A fitted model's guesses for known or invented materials.

[ML-r2SCAN and PBEsol+U] Ag₂MnSiS₄ in Pmn2₁: IR intensity summed over all modes = 2449 km/mol
[ML-DFT-r2SCAN] K₅Y₅C₃₈ in I4/m: imaginary part of the interband dielectric function at 0.75 eV = 9.3
[ML-r2SCAN+rVV10] MgNb₂O₆(100) deposited on ZrSe₃(001): shortest distance across the interface = 2.92 Å
[ML-r2SCAN+rVV10 and r2SCAN] CaSb₂Te₄ in R3m: highest thickness coupling coefficient k_t² = 6.02 %
[ML-r2SCAN+rVV10 and r2SCAN] PoAsCl in R-3m: frequency of the strongest IR mode = 83 cm⁻¹
[ML-DFT-r2SCAN] FeY₃O₆ in P-1, for T = 300 K: frequency below which phonons contribute 50% of κL = 60.4 cm⁻¹
[ML-DFT-r2SCAN] MgZn(TeCN)₄ in I-4: hole density-of-states effective mass = 7.0 m₀
[ML-DFT-r2SCAN] Pd₃Ru₄Sb in I4/mmm: elastic constant C44 = 111.1 GPa
[ML-HSE06 + SOC] Si0.46875Ge0.53125/In0.5Al0.125Ga0.375Sb on Si0.15625Ge0.84375(001): predicted band gap of Si₀.₄₆₈₇₅Ge₀.₅₃₁₂₅ = 0.84 eV
[ML-DFT-r2SCAN] RbBa₉Ir₄O₂₄ in I4/m: lateral contraction ratio ν = 0.314
[ML-r2SCAN+U and HSE06] Gd₅Mo₂O₁₂ in Pmn2₁: magnitude of the hydrostatic piezoelectric coefficient dh = 0.73 pC/N
[ML-r2SCAN+U shifted to the HSE06 gap] Ni₂AlSbO₆ in R3: refractive index n in the crystallographic c direction at λ = 589 nm = 1.99
[ML-r2SCAN+rVV10 with HSE06 band edges] CsNb₄Br₁₁ in Pmma, Se on the Br site, in the growth regime where the defect forms most readily (remark: further charges may be stable): defect formation energy ΔHD,q (q = 0, EF = EV) = 0.32 eV
[ML-r2SCAN+rVV10 with HSE06 band edges] P63/mmc NiSb(10-10) on Pnma BaI2(100) (remark: this method failed a lab check): Schottky barrier height for holes = 1.85 eV
[ML-DFT-r2SCAN] SrZn₃Ge₃ in R-3m: imaginary part of the interband dielectric function at 1 eV = 21.1
[ML-r2SCAN+rVV10] Rb2Sr3Li2Sb2S10 in C2/m, at 300 K: heat-capacity-weighted mean anharmonic linewidth relative to frequency (%) = 5.32
[ML-DFT-r2SCAN] SrMg3V8O24 in Cmm2: predicted minimum direct band gap = 2.86 eV
[ML-r2SCAN shifted to the HSE06 gap] Zr₃Sc₆Au₄Se₁₂S₂ in C2/c: α_dir(589 nm) = 14.7 per μm
[ML-r2SCAN+U] Mn₃WO₆ in R-3: E(lowest non-FM order) − E(FM) = -18 meV per magnetic atom
[ML-r2SCAN+U] Cu₂Se₃O₈ in C2/c: phonon contribution to the Helmholtz free energy (T = 200 K) = 51.3 meV atom⁻¹
[ML-r2SCAN+U+rVV10] Fe₂GeCl₆ in P1: electron effective mass along [001] = 14.9 m₀
[ML-r2SCAN+rVV10] CsErZnSe₃ in Cmcm: theoretical minimum κL = 0.401 W m-1 K-1
[ML-DFT-r2SCAN] SmPdNb in P-62m: crystal density = 9.3 g/cc
[ML-r2SCAN+rVV10] MnScInTe₃ in P2₁/m: energy offset of the next same-spin conduction band = 0.05 eV